Machine-learning estimates, not calculations

1. Ni(111) in contact with scheelite-structured HfGeO4(001): surrogate r2SCAN+rVV10 (remark: this method failed a lab check: a work of adhesion's change between two substrates) work of separation 1.3 J/m²